Machine-learning estimates, not calculations

ML-r2SCAN+rVV10 predicts that P63/mmc Zr(10-10) on P-31c Ti6O(10-10) has an interface separation energy of 4.07 J/m2.